| Formula | Space group | Case | Functional | Remark | Result |
|---|---|---|---|---|---|
| rubidium vanadium telluride (RbVTe2) | C2/m, no. 12 | - | ML-HSE06 | - | estimated VBM–CBM gap 0.46 eV |
| hexagonal AlB2(10-12) deposited on cubic La2Hf2O7(110) | - | - | ML-r2SCAN+rVV10 with HSE06 band edges | this method failed a lab check | n-type barrier height 1.79 eV |
| KNpO2(NO3)3 | C2/c, no. 15 | neutral O-site vacancy, O-rich | ML-r²SCAN | - | E_form 0.96 eV |
| amorphous As96Al4 oxynitride with 33% N | - | - | an ML model of a learned potential | - | mass per unit volume 3.94 g cm⁻³ |
| Au(001) bonded to BaSO4(001) (baryte structure) | - | - | ML-r2SCAN+rVV10 with HSE06 band edges | - | n-type barrier height 4.77 eV |
| gallium tin tantalum oxide (GaSn2TaO8) | P-1, no. 2 | - | ML-r²SCAN | - | bulk modulus K 214 GPa |
| CsYSiSe4 | P2_1, no. 4 | - | ML-HSE06 | - | estimated VBM–CBM gap 3.18 eV |
| tin niobium protactinium oxide (SnNbPaO6) | P-1, no. 2 | neutral O-site vacancy, O-rich | ML-r²SCAN | - | E_form 5.29 eV |
| CaY3Zn2In6 intermetallic | Cmmm, no. 65 | - | ML-GGA-PBEsol | - | estimated VBM–CBM gap 0.00 eV |
| PbTiO3–K0.5Na0.5Ta0.25Nb0.75O3 heterointerface, strained to La0.5Y0.5ScO3 (001) | - | - | an ML model of a dielectric-dependent hybrid + spin-orbit coupling | this method failed a lab check | conduction-band edge of K0.5Na0.5Ta0.25Nb0.75O3 above that of PbTiO3 -0.26 eV |
| CdSe–Zn0.375Hg0.625S heterointerface, strained to ZnTe (001) | - | - | ML-HSE06 + spin-orbit coupling | this method failed a lab check | valence-band edge of CdSe above that of Hg0.625Zn0.375S -0.14 eV |
| hexagonal C(0001) deposited on monoclinic LaTaO4(001) | - | - | ML-r2SCAN+rVV10 with HSE06 band edges | this method failed a lab check | n-type barrier height 2.69 eV |
| Y0.37Ga0.33Al0.3O1.369N0.087 glass | - | - | ML-r2SCAN with HSE06's shift | a learned potential made the glass; this method failed a lab check | estimated Tauc bandgap E_g 4.41 eV |
| NaGeSbO5 | C2/c | (001) surface | ML-r2SCAN+U+rVV10 | - | ionization potential 6.63 eV |
| ScNiRhPt | Pmmm | - | ML-r²SCAN | - | G 89 GPa |
| YC2 contact on GaP(001) | - | - | ML-r2SCAN with HSE06 band edges | this method failed a lab check | n-type barrier height 0.98 eV |